compound & space group & case & method & remark & result \\
\hline
(111) Cs$_2$La$_8$Mg$_2$S$_{11}$ surface & P4/mmm & - & ML-r2SCAN meta-GGA & - & hydrogen adsorption energy calculated with the r²SCAN functional -0.46 eV \\
CaSc3Ti7Zn4Rh & R-3m & - & ML-r2SCAN meta-GGA & - & ħω_p 1.61 eV \\
CoAl (110)–KTaO$_3$ (110) interface & - & - & ML-r²SCAN+rVV10 & this method failed a lab check & ideal work of separation 1.14 J m-2 \\
Ni$_4$Ta$_2$O$_9$ & P$\bar{3}$c1 & - & ML-r²SCAN+U and HSE06 & - & ε$_{inf}$ 4.56 \\
(103) Ba$_2$NbSn$_2$N$_5$ surface & P$\bar{4}$2$_1$m & - & ML-r²SCAN+rVV10 & - & IP 3.40 eV \\
Sb$_{20}$H$_{18}$Cl$_4$O$_4$ & P$\bar{1}$ & - & ML-r²SCAN+rVV10 & - & enthalpy of formation -0.37 eV per atom \\
Hf$_5$Sn$_3$/6H-SiC (0001) Schottky contact & - & - & ML-r²SCAN with HSE06 band edges & this method failed a lab check & electron barrier height 0.75 eV \\
amorphous Ge17In14Se69 & - & - & ML-r²SCAN+rVV10 & a learned potential made the glass & elastic modulus 19.6 GPa \\
(20$\bar{1}$) La$_8$CN$_3$ surface & C2/m & - & an ML model of the study of adsorption in HSE06+D4 (starting from r²SCAN's structures) & - & sulfur adsorption energy E$_{ads}$ at the HSE06-D4 level -3.53 eV \\
(100) Th$_3$MnPoSb$_4$Pt$_3$ surface & I$\bar{4}$3d & from the bulk band edges & ML-HSE06 hybrid DFT & - & IP 4.54 eV \\
SrMgOsO$_6$ & P312 & at T = 300 K & ML-r2SCAN meta-GGA & - & lattice contribution to thermal conductivity in the isotopically pure limit 3.5 W/m-K \\
(105) Cu$_4$Zn$_3$ surface & I4/mmm & - & ML-r2SCAN meta-GGA & - & E$_{vac}$ − E$_F$ 4.68 eV \\